These calculated values have been blurred a little, so none is exact.

System: a Σ11(332) GB in W with interstitial O at site 3; functional: approximate r2SCAN (Ansatz, on a learned potential's structure, mesh ang: 32); segregation energy per defect: about -3.04 eV.
For Mo Σ3(111) GB + O (interstitial, site 1), the approximate r2SCAN (Ansatz, on a learned potential's structure, mesh ang: 32) segregation energy per defect is about -2.08 eV.
We consider a Σ7(123) iridium grain boundary containing an interstitial silicon impurity at site 1, for which the approximate r2SCAN (VASP, on a learned potential's structure, mesh ang: 32) segregation energy per defect is -1.41 eV.
Q: What is the approximate r2SCAN (VASP, on a learned potential's structure, coarse mesh) segregation energy per defect for the Ru Σ7(0001) twist GB with O_i at site 1 and P_Ru at the loose site? A: -1.26 eV.
The approximate r2SCAN meta-GGA value of the segregation energy per defect for a Σ13(134) grain boundary in Mo with C in hole 1 is -1.79 eV.
Question: For a Σ5(210) Cu GB with C_i at site 1, what is the segregation energy per defect in approximate r2SCAN (Ansatz, on a learned potential's structure, mesh ang: 32)? Answer: -0.9 eV.
Approximate r2SCAN (Ansatz, on a learned potential's structure, mesh ang: 44) | the Rh Σ13(134) GB with interstitial S at site 3 | segregation energy per defect | -2.6 eV
